Within ML-r²SCAN with HSE06's shift, amorphous As41Ge9Se50 (remark: a learned potential made the glass; this method failed a lab check) is found to have a predicted Tauc gap energy ET of 1.47 eV.
Within ML-r²SCAN with HSE06's shift, a-SiO2-La2O3-Nb2O5-Al2O3 (17.3 mol% La2O3, 16.5 mol% Nb2O5 and 10.1 mol% Al2O3, balance SiO2) (remark: a learned potential made the glass; this method failed a lab check) is found to have a predicted Tauc gap energy ET of 4.76 eV.
a-Ge5Se52Si43 was studied in ML-r²SCAN with HSE06's shift (remark: a learned potential made the glass; this method failed a lab check), where its predicted Tauc gap energy ET equals 1.93 eV.
a-Al2O3-HfO2-ZrO2 (30.7 mol% Al2O3 and 26.1 mol% ZrO2, balance HfO2) was studied in ML-r²SCAN with HSE06's shift (remark: a learned potential made the glass; this method failed a lab check), where its predicted Tauc gap energy ET equals 5.49 eV.
Within ML-r²SCAN with HSE06's shift, amorphous Sb39S53As8 (remark: a learned potential made the glass; this method failed a lab check) is found to have a predicted Tauc gap energy ET of 1.60 eV.
amorphous Sr52Si25La23 oxide was studied in ML-r²SCAN with HSE06's shift (remark: a learned potential made the glass; this method failed a lab check), where its predicted Tauc gap energy ET equals 5.16 eV.
Within ML-r²SCAN with HSE06's shift, a-As11La25Se64 (remark: a learned potential made the glass; this method failed a lab check) is found to have a predicted Tauc gap energy ET of 1.91 eV.
Within ML-r²SCAN with HSE06's shift, a-As9Sb39Se52 (remark: a learned potential made the glass; this method failed a lab check) is found to have a predicted Tauc gap energy ET of 1.14 eV.
a-In2O3-SnO2-SiO2 (41.8 mol% In2O3 and 12.8 mol% SiO2, balance SnO2) was studied in ML-r²SCAN with HSE06's shift (remark: a learned potential made the glass; this method failed a lab check), where its predicted Tauc gap energy ET equals 2.32 eV.
Within ML-r²SCAN with HSE06's shift, a-GeO2-SiO2-HfO2-Bi2O3 (15.5 mol% SiO2, 13.5 mol% HfO2 and 3.6 mol% Bi2O3, balance GeO2) (remark: a learned potential made the glass; this method failed a lab check) is found to have a predicted Tauc gap energy ET of 5.01 eV.
a-Nb0.95Si0.05O2.475 was studied in ML-r²SCAN with HSE06's shift (remark: a learned potential made the glass; this method failed a lab check), where its predicted Tauc gap energy ET equals 4.16 eV.
Within ML-r²SCAN with HSE06's shift, amorphous Zr66Si34 oxynitride with 22% N (remark: a learned potential made the glass; this method failed a lab check) is found to have a predicted Tauc gap energy ET of 3.92 eV.
Within ML-r²SCAN with HSE06's shift, a-Ge0.94Hf0.06O2 (remark: a learned potential made the glass; this method failed a lab check) is found to have a predicted Tauc gap energy ET of 4.92 eV.
Within ML-r²SCAN with HSE06's shift, a-Sn0.77Al0.18In0.05O1.885 (remark: a learned potential made the glass; this method failed a lab check) is found to have a predicted Tauc gap energy ET of 2.45 eV.
amorphous B2O3-doped CaO (17 mol% B2O3) was studied in ML-r²SCAN with HSE06's shift (remark: a learned potential made the glass; this method failed a lab check), where its predicted Tauc gap energy ET equals 5.42 eV.
Within ML-r²SCAN with HSE06's shift, a-SiO2-Al2O3-TiO2 (14.4 mol% TiO2 and 11.1 mol% Al2O3, balance SiO2) (remark: a learned potential made the glass; this method failed a lab check) is found to have a predicted Tauc gap energy ET of 4.63 eV.
a-Al2O3-Y2O3-ZrO2 (41.5 mol% Y2O3 and 11.3 mol% ZrO2, balance Al2O3) was studied in ML-r²SCAN with HSE06's shift (remark: a learned potential made the glass; this method failed a lab check), where its predicted Tauc gap energy ET equals 5.65 eV.
a-Ge32S17Sb11Se40 was studied in ML-r²SCAN with HSE06's shift (remark: a learned potential made the glass; this method failed a lab check), where its predicted Tauc gap energy ET equals 1.31 eV.
a-Si0.72Al0.16B0.12OxNy (N/(N+O) = 0.4) was studied in ML-r²SCAN with HSE06's shift (remark: a learned potential made the glass; this method failed a lab check), where its predicted Tauc gap energy ET equals 5.36 eV.
amorphous Hf57Zr20Al15Ge8 oxynitride with 49% N was studied in ML-r²SCAN with HSE06's shift (remark: a learned potential made the glass; this method failed a lab check), where its predicted Tauc gap energy ET equals 3.29 eV.
amorphous Ti54K46 oxide was studied in ML-r²SCAN with HSE06's shift (remark: a learned potential made the glass; this method failed a lab check), where its predicted Tauc gap energy ET equals 4.51 eV.
a-Al2O3-HfO2-ZrO2-SrO (24.2 mol% HfO2, 15.2 mol% ZrO2 and 9.1 mol% SrO, balance Al2O3) was studied in ML-r²SCAN with HSE06's shift (remark: a learned potential made the glass; this method failed a lab check), where its predicted Tauc gap energy ET equals 5.70 eV.
Within ML-r²SCAN with HSE06's shift, a-Zr0.78Al0.22OxNy (N/(N+O) = 0.5) (remark: a learned potential made the glass; this method failed a lab check) is found to have a predicted Tauc gap energy ET of 3.14 eV.
a-Al0.66B0.34OxNy (N/(N+O) = 0.11) was studied in ML-r²SCAN with HSE06's shift (remark: a learned potential made the glass; this method failed a lab check), where its predicted Tauc gap energy ET equals 5.83 eV.
a-Si0.92Ba0.08OxNy (N/(N+O) = 0.77) was studied in ML-r²SCAN with HSE06's shift (remark: a learned potential made the glass; this method failed a lab check), where its predicted Tauc gap energy ET equals 4.59 eV.
a-B0.73Mg0.27OxNy (N/(N+O) = 0.17) was studied in ML-r²SCAN with HSE06's shift (remark: a learned potential made the glass; this method failed a lab check), where its predicted Tauc gap energy ET equals 5.87 eV.
a-ZnO-P2O5-SiO2-Al2O3 (26.7 mol% SiO2, 20 mol% P2O5 and 13.3 mol% Al2O3, balance ZnO) was studied in ML-r²SCAN with HSE06's shift (remark: a learned potential made the glass; this method failed a lab check), where its predicted Tauc gap energy ET equals 5.20 eV.
a-Sn0.74Hf0.26O2 was studied in ML-r²SCAN with HSE06's shift (remark: a learned potential made the glass; this method failed a lab check), where its predicted Tauc gap energy ET equals 2.91 eV.
a-Nb0.58Ta0.42O2.5 was studied in ML-r²SCAN with HSE06's shift (remark: a learned potential made the glass; this method failed a lab check), where its predicted Tauc gap energy ET equals 4.25 eV.
Within ML-r²SCAN with HSE06's shift, a-PbO-Al2O3-In2O3 (23.4 mol% Al2O3 and 3.2 mol% In2O3, balance PbO) (remark: a learned potential made the glass; this method failed a lab check) is found to have a predicted Tauc gap energy ET of 3.04 eV.
Within ML-r²SCAN with HSE06's shift, a-Ge44Sb13Se35Te8 (remark: a learned potential made the glass; this method failed a lab check) is found to have a predicted Tauc gap energy ET of 0.56 eV.
a-Bi2O3-Al2O3-Nb2O5-SiO2 (29.9 mol% Al2O3, 16.8 mol% Nb2O5 and 13.1 mol% SiO2, balance Bi2O3) was studied in ML-r²SCAN with HSE06's shift (remark: a learned potential made the glass; this method failed a lab check), where its predicted Tauc gap energy ET equals 3.84 eV.